Neural-network predictions for possibly hypothetical materials

Q: What does ML-DFT (r2SCAN) give for the PtSi/Ge (111) metal-semiconductor junction?
A: The interface energy is 0.57 J/m².

Q: What does ML-r2SCAN+rVV10 give for Ga2GeSe2 (P3m1)?
A: The hole mass is 0.38 m_e.

Q: What does ML-hybrid DFT (HSE06) give for orthorhombic magnesium indium nitride Mg3InN3 (Pnma)?
A: The electronic permittivity is 5.70.

Task: estimate the ML-DFT (r2SCAN) result for largely disordered Ca3Sc deposited on amorphous ZrO2, with 2 O/nm² at the interface (remark: a learned potential made the glass).
Answer: unrelaxed work of separation 4.27 J/m²

Q: What does ML-r2SCAN+rVV10 give for tetragonal Cs6MgPa6GeSe16 (I-4m2)?
A: The energy of formation is -1.57 eV per atom.

Task: estimate the ML-r2SCAN+rVV10 with HSE06 band edges result for fcc Pd (100) on top of rhombohedral CaUO4 (01-12) (remark: this method failed a lab check).
Answer: electron barrier 0.74 eV

Q: What does ML-r2SCAN+rVV10 give for Rh(001) on TiSi2(111) (C49 structure) (remark: this method failed a lab check)?
A: The work of separation is 5.02 J/m².

Task: estimate the ML-r2SCAN+rVV10 result for orthorhombic HfTh2Mn2Te4O3 (Cmcm).
Answer: bulk modulus 68 GPa